These calculated values have been blurred a little, so none is exact.

Approximate DFT-r2SCAN predicts the 3D migration barrier for Mn migration by the interstitial mechanism in Ge (Fd-3m, diamond-cubic, charge +2, unpaired electrons: 5) to be about 1.2 eV.
We consider Vac_Al-mediated Sn_Al diffusion in zincblende AlAs (charge state -2), for which the approximate DFT-r2SCAN 3D migration barrier is 1.55 eV.
Approximate DFT-HSE06 predicts the migration barrier in the (0 0 1) plane for Mo migration by the interstitial mechanism in La2O3 (P-3m1, hexagonal, charge +2) (remark: The lowest form's or the saddle's largest moves, in the smaller cell and then in HSE06, add up to over 0.8 Å, so HSE06's value is less sure; If the spin changes on the way, to 2 unpaired electrons, the barrier in r2SCAN could be as low as 2.43 eV; If the spin changes on the way, to 2 unpaired electrons, the barrier in HSE06 could be as low as 2.43 eV) to be 2.71 eV.
For Vac_B-mediated Mg_B diffusion in zincblende BN (charge state -4) (remark: The guest and the vacancy have formal charges of one sign, so they may repel, and be kept together only by the definition), the 3D migration barrier at the approximate DFT-r2SCAN level of theory is about 3.35 eV.
The approximate DFT-r2SCAN result for the 3D migration barrier of gold interstitial migration in rocksalt MgO (charge state -1) is about 0.96 eV.
Within the approximate DFT-r2SCAN approximation, the migration barrier in the (0 0 1) plane for ruthenium interstitial migration in bulk 2H-WS₂ (charge state 0, unpaired electrons: 2) takes the value about 1.02 eV.
For the 3D migration barrier of Vac_Ti-mediated Mo_Ti diffusion in C54 TiSi₂ (remark: In r2SCAN the search met a form with two or more host atoms on other elements' sites, 1.2 eV under the path's top), approximate DFT-r2SCAN yields 5.3 eV.
Our approximate DFT-HSE06 estimate of the migration barrier in the (0 0 1) plane for manganese interstitial migration in bulk 2H-WS₂ (charge state +2, unpaired electrons: 5) is about 0.83 eV.
In the approximate DFT-r2SCAN description of Zr migration by the vacancy mechanism in Rh (Fm-3m, fcc, on Rh's site, paired with a vacancy of Rh), the 3D migration barrier is 2.4 eV.
As for antimony interstitial migration in zincblende InP (charge state +3), the 3D migration barrier with approximate DFT-HSE06 comes out at 1.07 eV.
For hydrogen interstitial migration in rhombohedral YOF (charge state +1), approximate DFT-HSE06 gives the migration barrier in the (0 0 1) plane as 0.21 eV.
Turning to Fe migration by the interstitial mechanism in GaSb (F-43m, zinc-blende, charge +1, unpaired electrons: 3) (remark: The search reached its limit of time before it had tried every likely hop, so a lower path is likelier than usual; The lowest form's or the saddle's largest moves, in the smaller cell and then in HSE06, add up to over 0.8 Å, so HSE06's value is less sure), the approximate DFT-r2SCAN 3D migration barrier amounts to about 0.42 eV.
The value we adopt for the approximate DFT-HSE06 migration barrier in the (0 0 1) plane of oxygen interstitial migration in 4H-SiC (charge state -2) is about 3.34 eV.
Turning to F migration by the interstitial mechanism in GaAs (F-43m, zinc-blende, charge -1), the approximate DFT-r2SCAN 3D migration barrier amounts to 1.30 eV.
If you need the migration barrier in the (0 0 1) plane for boron interstitial migration in WC-type TaN, approximate DFT-r2SCAN gives about 0.49 eV.
Checked the approximate DFT-r2SCAN energy barrier for migration along [0 1 0] for antimony interstitial migration in ordered crystalline InGaZnO₄ (charge state +3) (remark: In r2SCAN a form with the displaced host atom further from the guest, or the host further rearranged, lies up to 0.3 eV below the lowest compact form) and got about 1.7 eV.
The approximate DFT-r2SCAN functional places the 3D migration barrier for Vac_Nb-mediated Ga_Nb diffusion in bcc Nb at about 1.2 eV.
Q: What is the approximate DFT-r2SCAN 3D migration barrier for fluorine interstitial migration in rocksalt MgO (charge state +1) (remark: At the highest saddle the closed shell isn't the lowest electronic state)? A: 2.82 eV.
